Values estimated by a neural network for materials that may not exist

Within ML-r2SCAN, the neutral Cu vacancy in monoclinic Ca2PtCu [P2_1/m, monoclinic] (Cu-rich growth conditions) is found to have an E_form of 0.42 eV.

F on O's site in Rb2WO4 [C2/m] was studied in ML-HSE06 (remark: further charges may be stable), where its (0/−) acceptor level above the valence band equals 5.26 eV.

Within ML-r2SCAN, monoclinic Sr4Ca2Te3S15 [C2, monoclinic] is found to have an electronic contribution to the dielectric constant from r2SCAN of 6.71.

rhombohedral Ca2Pd3Sn [R-3m, rhombohedral] was studied in ML-r2SCAN, where its plasma energy equals 4.46 eV.

crystalline Hf3PtC4 on amorphous Al2O3 was studied in ML-r2SCAN (remark: a learned potential made the glass), where its unrelaxed work of adhesion equals 1.53 J/m2.

amorphous Co64Mo17Y19 was studied in ML-r2SCAN (remark: a learned potential made the glass), where its density equals 7.74 g/cc.

monoclinic CaNb4Mo4O23 [Pm, monoclinic] was studied in ML-HSE06, where its ion-clamped dielectric constant equals 4.30.

amorphous WO3-doped ZrO2 (11 mol% WO3) was studied in ML-r2SCAN+rVV10 (remark: a learned potential made the glass), where its ΔEf equals -3.46 eV per atom.